formula  symmetry  system  theory  remark  result
triclinic W3ZnNa4O12  P-1, No. 2  (001) surface plane  ML-r2SCAN  -  ionization potential 6.80 eV
monoclinic BaCa3O8  P2/c, No. 13  -  ML-r2SCAN  -  mean linear thermal expansion at 300 K 16.0 ppm/K
1L WS2 contacted by Bi (0001)  -  -  ML-r2SCAN+rVV10 with HSE06 band edges  this method failed a lab check  electron barrier 0.31 eV
orthorhombic Sb3As3WO12  P212121, No. 19  -  ML-r2SCAN  -  hole mass 5.0 m_e
monoclinic Ti2Zr2PoO10  C2/c, No. 15  -  ML-GW (G₀W₀@r2SCAN)  -  predicted band gap 4.19 eV
monoclinic ZnSO4 (anhydrous zinc sulfate)  C2/c, No. 15  -  ML-r2SCAN+U  -  predicted band gap 4.91 eV
Rb3NdSb2O6  P-3m1  -  ML-r2SCAN and HSE06  -  static permittivity 9.2
La0.83Na0.17OxNy glass (N/(N+O) = 0.77)  -  -  ML-r2SCAN+rVV10  a learned potential made the glass  formation energy -1.78 eV/atom